ML estimates

When ZrPa2P2O12 in Pmn2_1 is calculated with ML-r2SCAN with spin–orbit coupling, the r2SCAN gap with the coupling is 3.0 eV.